Machine-learning estimates, not calculations

SiC [P63mc], vacancy-assisted Zr on Si sites (with V_Si) carrying total charge -2, 4H by ML-predicted r2SCAN → kinetic barrier to long-range diffusion 3.72 eV
HfO2 [Pca21], -6 state of Be_Hf–V_Hf pair, polar orthorhombic by ML-r2SCAN → energy barrier for diffusion (excluding formation) 1.91 eV